Machine-learning estimates, not calculations

| Crystal | Space group | Case | Functional | Result |
|---|---|---|---|---|
| ZrO2 | P21/c | interstitial iodine diffusion, monoclinic, charge +1 | ML-r2SCAN | diffusion barrier 1.72 eV |
| Al2O3 | C2/m | vacancy-mediated C_O (V_O partner) in charge state +2, θ-phase | ML-estimated r2SCAN | migration barrier 2.76 eV |
| SiC | - | Sn substituting Si and migrating via a Si vacancy, q = +1, 4H | estimated r2SCAN | energy barrier for diffusion (excluding formation) 6.4 eV |